All values below are estimates from a machine-learned model of what the named method would give, not calculations or measurements. Some random noise has been added.

Next is the interface between Rh(001) and rhombohedral trifluoride-type AlF3(10-10) containing C at a dose of 1.4e15 cm^-2 (remark: this method failed a lab check: a work of adhesion's change between two substrates), where ML-estimated r2SCAN+rVV10 puts the relaxed film-substrate work of separation at 0.4 J/m2.
In this work, the binding energy of the complex (isolated defects minus complex) for neutral defects for a vacancy of In next to Co on In's site in bixbyite In2O3 (Ia-3) at the ML-estimated HSE06 level is about 0.4 eV.
Note on rutile-type RuO2(110) coated with Ru(0001), with Cl at 0.40 monolayer coverage at the boundary (remark: this method has passed no lab check, and failed one on pairs that react): work of separation with ML-estimated r2SCAN+rVV10 is 0.2 J/m2.
Method: ML-estimated r2SCAN+rVV10; property: relaxed separation work (lower of the values for leaving the impurity on the film or on the substrate); structure: W(110)/bixbyite-type Sc2O3(110) with 8.8 atoms/nm² of N between film and substrate (remark: this method failed a lab check: a work of adhesion's change between two substrates); value: 1.5 J/m2.
Note that the ML-estimated HSE06 pairing energy for neutral defects (positive = bound) for B substituting for Ge adjacent to F substituting for Ge in zinc-blende Si0.5Ge0.5 (ordered alloy) is 1.22 eV.
In this work, the E<sub>b</sub> (> 0 is attractive) for neutral defects for Hf on Si's site next to interstitial Mn in zinc-blende SiGe (F-43m, an ordered alloy) at the ML-estimated HSE06 level is about 0.9 eV.
We consider the S_O–V_Si complex in hafnon (HfSiO4), for which the ML-estimated HSE06 binding energy Eb (neutral pair from neutral constituents, positive if bound) is 6.5 eV.
At the ML-estimated HSE06 level, the binding energy (positive if they attract) (between neutral defects) for the lithium–boron complex (Li_Zn–B_i) in ZnTe is about 1.92 eV.
As for an extra Co atom between lattice sites at the interface between Mo3Si and SiGe(110) (remark: an idealized interface), the segregation energy (best interface site versus semiconductor bulk, negative values favour pile-up) with ML-estimated r2SCAN comes out at about -2.3 eV.
This section concerns a film of Ni(001) on ZrO2(101) (tetragonal zirconia type) with H at 0.47 monolayer coverage at the interface (remark: not checked against measurements), whose separation energy per unit area (after relaxation, impurity kept on the side that minimizes the energy) in ML-estimated r2SCAN is 0.90 J/m2.
If ML-estimated HSE06 is used for a defect pair of a missing Te atom and W in an interstitial position (v_Te–W_i) in cadmium telluride (CdTe), the resulting binding energy of the complex for neutral pair from neutral constituents (energy released on pairing) is about 2.05 eV.
The ML-estimated r2SCAN number for the interfacial segregation energy of the Y3Si5 (AlB2 type with ordered vacancies)/SiGe(001) heterointerface hosting the Cu interstitial (remark: an idealized interface) is about -2.4 eV.
We consider an extra Zn atom between lattice sites held at the AsV cluster in diamond cubic Si (Fd-3m), for which the ML-estimated HSE06 interstitial trapping energy (energy before capture minus energy after, neutral charge states throughout) is about 5.1 eV.
